Estimated by a model fitted to DFT

formula; theory; remark; work of separation [J/m²]
P-62m TaN(11-20)/P63/mmc Tc(0001) interface; ML-estimated r2SCAN+rVV10; -; 3.5
interface between Ag(111) and Ta2Si(101); ML-estimated r2SCAN+rVV10; this method has passed no lab check, and failed one on pairs that react; 2.5
I4/mmm Ba4As2O(001)/I-42d SiO2(100) interface; ML-estimated r2SCAN+rVV10; -; 1.2
P2/c ScTaO4(110) on Fm-3m SrO(100); ML-estimated r2SCAN+rVV10; -; 1